Estimates from a network trained on simulations for real and hypothetical materials (not calculations):

formula	symmetry	functional	result
tetragonal LaPdCa₂	No. 139	ML-r²SCAN	total density of states (TDOS) at EF 0.8 per eV per atom
orthorhombic RuW	No. 38	ML-r²SCAN	vibrational free energy at 1000 K -383 meV per atom
orthorhombic Mg₁₂Zr₄Zn₅CoPt₉	No. 36	ML-r²SCAN	Im ε_inter at ħω = 2 eV 20
monoclinic RbRe₂O₄F₇	No. 13	ML-r²SCAN + SOC	magnitude of the valence-band spin splitting 0.0 meV